Learned estimates of DFT results for materials that may not exist (not simulated directly).

Q: What does ML-r2SCAN give for the (01-12) surface of Hf2CBi (R-3m)?
A: The WF is 3.80 eV.

Q: What does ML-PBEsol give for the (01-18) Sn9C8O2 surface (R-3m)?
A: The WF is 4.73 eV.

Q: What does ML-r2SCAN give for the (10-10) PtTe3S6 surface (P-31c)?
A: The WF is 5.12 eV.

Task: estimate the ML-r2SCAN result for the (010) V4Dy7B4 surface (Immm).
Answer: WF 3.07 eV

Q: What does ML-r2SCAN give for the (001) Ag3CoY2 surface (P4/mmm)?
A: The WF is 3.89 eV.

Task: estimate the ML-r2SCAN result for the (112) Ga2V27Hf4N12O14 surface (P4/mmm).
Answer: WF 3.68 eV

Task: estimate the ML-r2SCAN result for the (10-10) surface of HfTa4Mo4Os (R-3m).
Answer: WF 4.04 eV

Task: estimate the ML-PBEsol result for the (113) NbLa2O4 surface (P2/m).
Answer: WF 2.41 eV

Task: estimate the ML-r2SCAN result for the (101) PdCs8 surface (I4/m).
Answer: WF 1.87 eV

Task: estimate the ML-r2SCAN result for the (131) Yb6Cl13 surface (C2/c).
Answer: WF 3.66 eV

Q: What does ML-r2SCAN give for the (120) SnSc3 surface (P4_2/n)?
A: The WF is 3.52 eV.

Q: What does ML-r2SCAN give for the (041) Ir5As3 surface (Pbam)?
A: The WF is 4.95 eV.